Estimates from a network trained on simulations for known or invented materials.

## calcium scandium gallium oxide Ca2ScGaO5 in #46
ML-HSEsol results
estimated band gap: 4.7 eV

## PrGeSb in #62
ML-HSE results
remark: 4f levels left out
estimated band gap: 0.0 eV

## C6H4HgN4S2 in #15
ML-GW (G0W0 from r2SCAN) results
estimated band gap: 4.7 eV

## potassium yttrium beryllium hydride KYBe2H8 in #166
ML-HSE results
estimated band gap: 4.5 eV

## Ba10Zr3Ge2F40 in #62
ML-HSE results
estimated band gap: 8.0 eV

## ZnGaSiN3 in #4
ML-HSE results
estimated band gap: 4.3 eV

## zinc manganese oxide ZnMnO2 in #115
ML-HSE results
estimated band gap: 1.9 eV

## K4Hf2(O2)F10 in Pnnm
ML-HSE results
estimated band gap: 6.2 eV